README: all listed values are machine-learned estimates of what the stated method would give and should not be cited as calculations or measurements. Some random noise has been added.

The binding energy (positive if they attract) (between neutral defects) that ML-HSE06 assigns to Se on P's site next to Si on P's site in zinc-blende GaP (F-43m) is 1.63 eV.
This section concerns W at an interstitial site paired with N at an interstitial site in CdTe, whose association energy (energy cost of separating the pair) for neutral pair from neutral constituents in ML-HSE06 is 4.68 eV.
What does ML-HSE06 give for the binding energy of the complex for neutral pair from neutral constituents (> 0 is attractive) of interstitial Au next to interstitial Na in zinc-blende GaP (F-43m)? 1.32 eV.
Estimated pair binding energy (neutral defects, isolated defects minus complex) for the Ni-Al pair (Ni_{Ce}–Al_{Ce}) in ceria (cerium(IV) oxide) (ML-HSE06): about 0.5 eV.
